Surrogate-model predictions (not simulated directly)

Cd0.5625Mg0.4375S/Al0.0625Ga0.9375As on GaAs(001) by ML-HSE06 with spin–orbit coupling (remark: this method failed a lab check) => CBO (Al₀.₀₆₂₅Ga₀.₉₃₇₅As relative to Cd₀.₅₆₂₅Mg₀.₄₃₇₅S) 0.21 eV
V3W in Pm-3n by ML-PBEsol => ρ(300 K) 55 μΩ-cm
YWO4 in Cmmm, (010) surface by ML-r²SCAN+U => E_surf 0.89 J/m²
BaLa2SnTe2 in Cmcm by ML-PBEsol with spin–orbit coupling => ρ(300 K) 75 μΩ-cm
orthorhombic InGaN₂(100) [wurtzite (11-20)] grown on bixbyite holmium oxide (110) by ML-r²SCAN+rVV10 with HSE06 band edges (remark: 4f levels left out) => VBO (InGaN₂ relative to Ho₂O₃) 1.72 eV
a-Si₂₈As₆S₆₆ by ML-HSE06 (remark: a learned potential made the glass) => predicted E_gap (excl. tail states) 3.60 eV
Fd-3m TiW(100) [bcc (100)] on Fm-3m BaTe(100) by ML-r²SCAN+rVV10 with HSE06 band edges (remark: this method failed a lab check) => φBn 0.13 eV
CsAc(SO4)2 in P21/m, La on Cs's site by ML-HSE06 (remark: further charges may be stable) => charge-state transition level (0/−1) referenced to the VBM 6.27 eV
amorphous Si64Hf14W11Te11 oxide by ML-r²SCAN+rVV10 (remark: a learned potential made the glass) => density 3.92 g/cm^3
In₂O₆ScY in #29 by ML-r2SCAN => incompressibility 165 GPa
amorphous 53.4ZnO-33GeO₂-13.6Al₂O₃ (mol%) by ML-r²SCAN+rVV10 (remark: a learned potential made the glass) => modulus of elasticity 93 GPa
Fe₁₃Ge₃ in #38, Fe/Ge site exchange, charge: 0 by ML-r2SCAN => formation energy of a pair of neighbouring anti-site defects -0.02 eV